At the ML-HSE06+SOC level, a ZnSSe (Se fraction 0.9375)/GaAs heterostructure on a (001) ZnSe substrate (remark: this method failed a lab check) shows a band offset VBM(first layer) − VBM(second layer) of -0.93 eV.
At the ML-HSE06+SOC level, a CdSe/InGaSb (In fraction 0.1875) heterostructure on a (001) ZnTe substrate (remark: this method failed a lab check) shows a band offset VBM(first layer) − VBM(second layer) of -1.51 eV.
According to ML-HSE06+SOC, a Hg0.375Cd0.125Mg0.5S/GaAs heterostructure on a (110) GaAs substrate (remark: this method failed a lab check) has a band offset VBM(first layer) − VBM(second layer) of -1.41 eV.
According to ML-HSE06+SOC, Al0.625Ga0.375As/In0.3125Al0.5625Ga0.125P on GaAs(001) (remark: this method failed a lab check) has a band offset VBM(first layer) − VBM(second layer) of 0.41 eV.